Estimates, from a fitted model

Mn1 Pd5's room-temperature ML-estimated formation enthalpy per atom is -0.22 eV/atom.
Mn3 Na1 S2's room-temperature ML-estimated formation enthalpy per atom is -0.78 eV/atom.
Mg2 Mo1 N6 Zr2's room-temperature ML-estimated formation enthalpy per atom is -1.23 eV/atom.
AgPrF4's room-temperature ML-estimated formation enthalpy per atom is -3.24 eV/atom.